Estimates, from a fitted model

For each compound: ML-estimated heat conductivity [W/(cm K)]; ML-estimated melting point T_m [K]; ML-estimated Debye temperature [kelvins]
Ba₂Mn₂Si₅AgHO₁₅ = 0.0160 1398 399
Gd₅Ge₂P₂ = 0.0196 1897 266
Bi₃.₃Te₁.₉₄S₀.₇Se₀.₀₆ = 0.0054 855 148
NiCuSi₂ = 0.465 1086 455
triclinic Co₁₃Sr₈As₃ (space group P1̄) = 0.0443 1213 225
Ca₀.₉₇₇₈Ba₀.₀₃₀₂Mg₀.₉₈₄Fe₀.₀₀₅Mn₀.₀₀₃C₂O₆ = 0.052 1308 568
Ga₂AgLiS₄ = 0.0186 1219 299
Zr0.69Ti0.31CoSb = 0.122 1829 394
Zn₂As₂S₇ = 0.0174 797 243
V₂₃O₆ = 0.206 1925 469
CuAl1.96Cr0.04O4 = 0.088 1808 695
Cu₃Te₄As = 0.074 832 214
TlSn2Cl5 = 0.0051 537 153
FeLiAs₂O₇ = 0.0421 1142 458
Ni₂Sb₂O₇ = 0.090 1802 534
monoclinic MnP₀.₈Se₁.₂O₆ (space group C2/c) = 0.0227 964 375